V₃Cu₄Ag₂Se₁₂ (space group #44) was studied in ML-r2SCAN+rVV10, where its interband ε2 (0.75 eV) equals 11.
Within ML-r2SCAN, Al₁₅Ga₆Cu₄O₅ (space group #12) is found to have an interband ε2 (0.75 eV) of 48.
NiRu₃Al₂ (space group #71) was studied in ML-r2SCAN, where its interband ε2 (0.75 eV) equals 60.
Within ML-r2SCAN, Nd₂Fe₂Sn₃P₃ (space group #65) is found to have an interband ε2 (0.75 eV) of 37.
Sn2P2S (space group I4/mcm) was studied in ML-r2SCAN+rVV10, where its interband ε2 (0.75 eV) equals 6.
SrNd₃TlP₂Pd₂ (space group #119) was studied in ML-r2SCAN, where its interband ε2 (0.75 eV) equals 18.
Within ML-r2SCAN, In3Si3Ni7Ir3Ru3 (space group R-3m) is found to have an interband ε2 (0.75 eV) of 58.
Within ML-r2SCAN, La₂Pd₅Pt₅ (space group #47) is found to have an interband ε2 (0.75 eV) of 38.
Within ML-r2SCAN, Zr₂AlSi (space group #4) is found to have an interband ε2 (0.75 eV) of 30.
RaSc₄Al₄Zn₃Ir₂ (space group #123) was studied in ML-r2SCAN, where its interband ε2 (0.75 eV) equals 34.
Si₂Ga₄Ge (space group #156) was studied in ML-r2SCAN, where its interband ε2 (0.75 eV) equals 4.1.
Within ML-r2SCAN+rVV10, SrSnSb (space group #63) is found to have an interband ε2 (0.75 eV) of 36.
YIrFe₄ (space group #160) was studied in ML-r2SCAN, where its interband ε2 (0.75 eV) equals 51.
FeRu₂Cu (space group #225) was studied in ML-r2SCAN, where its interband ε2 (0.75 eV) equals 91.
Within ML-r2SCAN, Sr3Ge5 (space group Fdd2) is found to have an interband ε2 (0.75 eV) of 21.
CaPt₈Zn₂₃ (space group #123) was studied in ML-r2SCAN, where its interband ε2 (0.75 eV) equals 66.
Ca₂AlAg₂Ge₃ (space group #119) was studied in ML-r2SCAN, where its interband ε2 (0.75 eV) equals 16.
Sn₃Po₄Sb₆Se₉ (space group #12) was studied in ML-r2SCAN+rVV10, where its interband ε2 (0.75 eV) equals 17.
Sr₂Mg₃ScSn₄ (space group #115) was studied in ML-r2SCAN, where its interband ε2 (0.75 eV) equals 11.
Within ML-r2SCAN, ScV₈Zn₇Ni₇Pd (space group #6) is found to have an interband ε2 (0.75 eV) of 54.
Within ML-r2SCAN, LaSc₃Cu₄Ge₄ (space group #166) is found to have an interband ε2 (0.75 eV) of 15.
TiV₂Ta₃B₄ (space group #38) was studied in ML-r2SCAN, where its interband ε2 (0.75 eV) equals 36.
Ca4P8Ir4RuN3 (space group R-3m) was studied in ML-r2SCAN, where its interband ε2 (0.75 eV) equals 9.
NbVAl (space group #74) was studied in ML-r2SCAN, where its interband ε2 (0.75 eV) equals 49.